ML-r2SCAN gives As3 O21 P3 Ra2 Sr4 (P2/m) an ionic contribution to the dielectric constant of 7.8.
ML-r2SCAN predicts that germanium ditelluride (I$\bar{4}$2d) has an ionic contribution to the dielectric constant of 3.28.
ML-r2SCAN gives GdInP2O8 (I-4m2) an ionic contribution to the dielectric constant of 6.5.
ML-r2SCAN and r2SCAN+rVV10 predicts that CsCu3Se2 (P-3m1) has an ionic contribution to the dielectric constant of 1.70.
ML-r2SCAN and r2SCAN+rVV10 predicts that SiSeTe (C2/m) has an ionic contribution to the dielectric constant of 1.41.
ML-PBEsol+U predicts that barium metatantalate (P$\bar{3}$1m) has an ionic contribution to the dielectric constant of 13.1.
ML-r2SCAN gives Ba3Al3N5 (P-1) an ionic contribution to the dielectric constant of 15.2.
ML-r2SCAN+U and HSE06 gives Co1 Mn1 Nd1 O6 Tm1 (P2$_1$/c) an ionic contribution to the dielectric constant of 12.8.
ML-r2SCAN predicts that SrSiP2 (P21/c) has an ionic contribution to the dielectric constant of 7.9.
ML-r2SCAN+U and HSE06 gives Fe1 Ga1 O3 (Pnma) an ionic contribution to the dielectric constant of 15.5.
ML-r2SCAN gives Al4 Nb2 O12 Sr1 (I4/m) an ionic contribution to the dielectric constant of 16.5.
ML-r2SCAN gives Nb1 O6 Sb1 Ti1 (P1) an ionic contribution to the dielectric constant of 34.0.